Formula; Space group; Method; Plasma frequency ωp [eV]
In5Zn6; No. 71; ML-r2SCAN; 7.37
Ca3Ga3Sr; No. 189; ML-r2SCAN; 2.54
CoNi2Te3; No. 11; ML-r²SCAN+rVV10; 2.61
CoFeGe4; No. 125; ML-r2SCAN; 2.94